Q: What does ML-DFT-r2SCAN give for AgHf2Ge6 (space group C222)?
A: The imaginary dielectric function ε_2 (interband only) at 2 eV is 31.

Q: What does ML-DFT-r2SCAN give for Sr3InGaSn2 (space group Imm2)?
A: The imaginary dielectric function ε_2 (interband only) at 2 eV is 17.

Q: What does ML-DFT-r2SCAN give for Y2CaAg2Pt7 (space group P-1)?
A: The imaginary dielectric function ε_2 (interband only) at 2 eV is 22.

Task: estimate the ML-DFT-r2SCAN result for NiAu4 (space group I4/m).
Answer: imaginary dielectric function ε_2 (interband only) at 2 eV 17

Task: estimate the ML-DFT-r2SCAN result for TaMnAl10V3 (space group P4_2/mmc).
Answer: imaginary dielectric function ε_2 (interband only) at 2 eV 24

Q: What does ML-r2SCAN+rVV10 give for SrMgTa3Bi7 (space group R-3m)?
A: The imaginary dielectric function ε_2 (interband only) at 2 eV is 19.

Task: estimate the ML-DFT-r2SCAN result for Mg2Zn (space group Pnma).
Answer: imaginary dielectric function ε_2 (interband only) at 2 eV 18

Task: estimate the ML-DFT-r2SCAN result for Zr6ZnP2 (space group P-62m).
Answer: imaginary dielectric function ε_2 (interband only) at 2 eV 24

Task: estimate the ML-DFT-r2SCAN result for Ca3Pt2Bi3 (space group Cmcm).
Answer: imaginary dielectric function ε_2 (interband only) at 2 eV 15

Q: What does ML-DFT-r2SCAN give for Sr8ZnGa2Ag (space group Iba2)?
A: The imaginary dielectric function ε_2 (interband only) at 2 eV is 10.

Task: estimate the ML-DFT-r2SCAN result for YIr (space group P6_3/mmc).
Answer: imaginary dielectric function ε_2 (interband only) at 2 eV 16

Q: What does ML-DFT-r2SCAN give for Cu2CoGe (space group P4/mmm)?
A: The imaginary dielectric function ε_2 (interband only) at 2 eV is 21.